Machine-learning estimates, not calculations

ML-estimated HSE06 run on zinc blende ZnS [F-43m], vacancy-mediated yttrium diffusion on the zinc sublattice, -1 charge state finished: migration barrier = 1.61 eV